Estimates for ideal, clean interfaces

Pm-3m CuAu3(110) on Pm-3m YPd3(111)
functional: estimated r²SCAN+rVV10
work of separation (WoS): 2.73 J/m²

Nd(0001) (P6₃/mmc) grown on RhTe(101̄0) (P6₃/mmc)
functional: estimated r²SCAN+rVV10
work of separation (WoS): 2.62 J/m²